crystal, symmetry, functional, result
WBe3, P-3m1, ML-DFT-r2SCAN, bulk modulus 196 GPa
CaMg8Cd7O16(101) surface, #2, ML-DFT-r2SCAN, surface energy 0.89 J/m²